Calculated results with some random noise added

Within approximate HSE, Si_Al-V_N in wurtzite aluminum nitride (remark: Si_Al–v_N(+4) may not be converged) is found to have a (4+/2+) CTL above the VBM of -0.05 eV.

Mg_In-N_P in ZB indium phosphide was studied in approximate HSE, where its association energy (neutral pair from neutral constituents, energy cost of separating the pair) equals 0.55 eV.

Within approximate HSE, V_Si-H_i in 4H-silicon carbide (remark: v_Si–H_i can rearrange into a lower defect; v_Si can rearrange into a lower defect) is found to have an association energy ((V_Si-H_i)^2- formed from V_Si^- + H_i^-, energy cost of separating the pair) of 4 eV.

C_O-F_O in m-zirconium dioxide was studied in approximate HSE (remark: C_O–F_O(+7) may not be converged; C_O(+6) may not be converged), where its association energy ((C_O-F_O)^7+ formed from C_O^6+ + F_O^+, energy cost of separating the pair) equals -0.36 eV.

C on O's site next to Y on Hf's site in HfZrO4 in Pc (an ordered alloy) was studied in approximate HSE, where its (-/2-) CTL above the VBM equals 3.04 eV.

Al_Ga-Zn_Ga in monoclinic gallium(III) oxide was studied in approximate HSE, where its (+/0) CTL above the VBM equals 0.46 eV.

C_O-Y_Al in sapphire (aluminum oxide) was studied in approximate HSE (remark: the host may rearrange around C_O–Y_Al(+2)), where its association energy ((C_O-Y_Al)^2+ formed from C_O^2+ + Y_Al^0, energy cost of separating the pair) equals 0.92 eV.

Within approximate HSE, B on Ga's site next to a vacancy of N in wurtzite GaN in P63mc is found to have an association energy ((B_Ga-V_N)^3+ formed from B_Ga^0 + V_N^3+, energy cost of separating the pair) of 1.9 eV.